Estimated by a model fitted to DFT

ML-predicted HSE06 hybrid DFT run on HfZrO4 [Pc], interstitial K next to interstitial Li, an ordered alloy finished: binding energy (positive if they attract) (K_i(+1) + Li_i(-1) → K_i–Li_i(0)) = 0.52 eV
estimated HSE06 hybrid DFT run on alpha-quartz GeO2, substitutional Mo on the Ge site paired with a F interstitial defect (Mo(Ge)–F(i)) finished: binding energy (positive if they attract) (Mo_Ge(+2) + F_i(-1) → Mo_Ge–F_i(+1)) = 2.2 eV